Q: What does ML-r2SCAN shifted to the HSE06 gap give for MgTiWO6 (space group P42nm)?
A: The long-wavelength Δn is 0.092.

Q: What does ML-r2SCAN shifted to the HSE06 gap give for Li3PaU2N6 (space group C2/m)?
A: The long-wavelength Δn is 0.28.

Q: What does ML-r2SCAN+rVV10 shifted to the HSE06 gap give for CsNbOBr4 (space group No. 5)?
A: The long-wavelength Δn is 0.201.

Q: What does ML-r2SCAN shifted to the HSE06 gap give for LiCa2PuO6 (space group No. 14)?
A: The long-wavelength Δn is 0.0265.